Estimates, from a fitted model

For each compound: ML-estimated bulk modulus [GPa]; ML-estimated formation enthalpy [eV/atom]
As2 S4 Sn1: 18.4, -0.28
Al0.23Ga0.77PO4: 39.9, -2.59
Bi1 Cu1 Rh1 S4: 80, -0.45
Ge1 H5 Rb1: 10.1, -0.07
CsP3: 12.4, -0.38
Co1 Cs3 F6: 30.4, -2.74
K2 O3 Se1: 24.7, -1.67
Cr1 Cu2 O5: 54, -1.23
La3Co3.94Fe0.06Sn13: 84, -0.41
BaBr6Cs4 (R-3c): 14.1, -2.22
ErP0.03Sb0.97: 67, -1.18
Be1 Ge1 Mn1: 94, -0.19
Ba3 Cs4 Se2 Te6 Zn3: 19.8, -1.39
Al1 Ir2: 279, -0.55
Ce1 Os4 Si12: 178, -0.46
ordered Sc0.5In0.5N: 184, -1.07